Surrogate-model predictions

LaAsTe(001) (Pnma) with an AgCuS(010) (Cmcm) overlayer / surrogate r2SCAN+rVV10 / work of separation: 0.76 J/m²